Machine-learning estimates, not calculations

Compound	Space group	System	Theory	Remark	Result
rhombohedral LaAlO3	-	Nb-C pair (NbLa–CO)	ML-estimated DFT-HSE06	-	pairing energy (Fermi level at the valence band maximum, positive if bound) -0.82 eV
rutile TiO2	P42/mnm	W on Ti's site next to interstitial F	estimated DFT-HSE06	-	pairing energy (W_Ti′ + F_i′ -> (W_Ti–F_i)′′, positive if bound) 0.05 eV
θ-Al2O3	-	Sn-Hf pair (SnAl–HfAl)	estimated DFT-HSE06	shallow levels aren't counted	E(-2/-1) - E_VBM 6.05 eV
indium gallium zinc oxide (InGaZnO4)	P2/m	vacancy-Se pair (VO–SeO), long-range-ordered alloy	surrogate DFT-HSE06	-	pairing energy (neutral pair from neutral constituents, positive if bound) 0.44 eV